Surrogate-model predictions

[estimated r2SCAN+rVV10] monoclinic HfZrO4(001) [ferroelectric hafnia (100)] covered by MgCu2(100) (remark: this method failed a lab check: work of separation): work of separation W_sep = 1.6 J/m^2
[estimated r2SCAN+rVV10] CaIn2P2(10-10) covered by SrTl(110) (remark: this method failed a lab check: work of separation): work of separation W_sep = 0.8 J/m^2
[estimated r2SCAN+rVV10] AuSn4(010) covered by ScB2(0001): work of separation W_sep = 2.5 J/m^2
[estimated r2SCAN+rVV10] CoSi(100) covered by Ca(100): work of separation W_sep = 2.2 J/m^2
[estimated r2SCAN+rVV10] I4/mmm Ba3In2O6(001) on F-43m TaRuSb(100): work of separation W_sep = 1.4 J/m^2
[estimated r2SCAN+rVV10] Fm-3m HoS(100) on Pnma CuSbS2(001) (remark: this method failed a lab check: work of separation): work of separation W_sep = 1.3 J/m^2
[estimated r2SCAN+rVV10] CaHI(001) covered by LiZn(100) (remark: this method failed a lab check: work of separation): work of separation W_sep = 0.3 J/m^2
[estimated r2SCAN+rVV10] I4/mcm Hf2Si(211) on P63/mmc Dy(0001): work of separation W_sep = 2.7 J/m^2
[estimated r2SCAN+rVV10] Fm-3m Rh2P(111) on Pmn21 Ag3AsS4(010) (remark: this method failed a lab check: work of separation): work of separation W_sep = 1.4 J/m^2
[estimated r2SCAN+rVV10] Cu(111) covered by Mo3Si(111): work of separation W_sep = 3.5 J/m^2
[estimated r2SCAN+rVV10] BaZrN2(001) covered by fcc Co(100) (remark: this method failed a lab check: work of separation): work of separation W_sep = 0.9 J/m^2
[estimated r2SCAN+rVV10] MgPd(110) covered by TbAs(100): work of separation W_sep = 1.5 J/m^2
[estimated r2SCAN+rVV10] Nb3Pt(110) covered by ZrMo2(110): work of separation W_sep = 5.8 J/m^2
[estimated r2SCAN+rVV10] Ca2Sn(001) covered by hexagonal GaN(11-20): work of separation W_sep = 1.5 J/m^2
[estimated r2SCAN+rVV10] TmIn3(100) covered by V5Si3(100): work of separation W_sep = 3.4 J/m^2
[estimated r2SCAN+rVV10] Ni(111) covered by Nb2Se(100): work of separation W_sep = 3.1 J/m^2
[estimated r2SCAN+rVV10] P63/mmc Sm(0001) on R-3 Mo3Te4(10-11): work of separation W_sep = 2.2 J/m^2
[estimated r2SCAN+rVV10] P63/mmc MoS2(0001) on R-3m KDyS2(0001): work of separation W_sep = 0.2 J/m^2
[estimated r2SCAN+rVV10] interface between Ca(111) and SnO2(101) (rutile structure) (remark: this method failed a lab check: a work of adhesion's change between two substrates): work of separation W_sep = 4.1 J/m^2
[estimated r2SCAN+rVV10] hexagonal MoS2(0001) covered by NbPd3(101) (remark: this method failed a lab check: work of separation): work of separation W_sep = 1.8 J/m^2
[estimated r2SCAN+rVV10] Mo5Si3(100) covered by Ni3Si(100): work of separation W_sep = 5 J/m^2
[estimated r2SCAN+rVV10] SrHfO3(010) covered by AgIn5Se8(001): work of separation W_sep = 0.7 J/m^2
[estimated r2SCAN+rVV10] Fm-3m Ac(100) on F-43m AgI(100) (remark: this method failed a lab check: work of separation): work of separation W_sep = 1.6 J/m^2
[estimated r2SCAN+rVV10] As2Se3(010) covered by ferroelectric orthorhombic HfO2(110): work of separation W_sep = 0.5 J/m^2